These calculated values have been blurred a little, so none is exact

| formula | symmetry | system | method | remark | result |
|---|---|---|---|---|---|
| α-Al2O3 | - | F_O substitutional defect paired with the Ga_Al substitutional defect at nearest-neighbour distance | approximate HSE06 | some electrons of Ga_Al(-2) may be the host's own | association energy for F_O(+1) + Ga_Al(-2) → F_O–Ga_Al(-1) 1.85 eV |
| monoclinic ZrO2 | P21/c | complex of substitutional Ge on the Zr sublattice and N on the O site | approximate HSE06 | - | association energy for Ge_Zr(0) + N_O(+1) → Ge_Zr–N_O(+1) 1.65 eV |
| wurtzite GaN | - | Mn on Ga's site next to Sc on Ga's site | approximate HSE06 | - | binding energy (positive if they attract) (Mn_Ga(+2) + Sc_Ga(0) → Mn_Ga–Sc_Ga(+2)) 0.64 eV |
| ZB GaAs | - | nearest-neighbor pair of substitutional Zn on the Ga sublattice and O replacing an As atom | approximate HSE06 | - | complex binding energy, O_As(+1) + Zn_Ga(-1) → O_As–Zn_Ga(0) 1.05 eV |